Estimates from a network trained on simulations for known or invented materials

compound  functional  remark  electron barrier [eV]
Al0.5P0.5O1.22N0.52 deposited on GaAs  ML-r2SCAN with hybrid band edges  a learned potential made the glass; this method failed a lab check  3.2
amorphous Al0.8Sr0.2O1.5 on monolayer MoS2  ML-r2SCAN with hybrid band edges  a learned potential made the glass; this method failed a lab check  3.0